Rough figures, taken from calculations and perturbed at random

At the approximate HSE06 level, the Ga$_\text{Sn}$-Ga$_\text{Sn}$ associate in tetragonal rutile SnO$_2$ shows a (1-/2-) CTL above the VBM of 1.23 eV.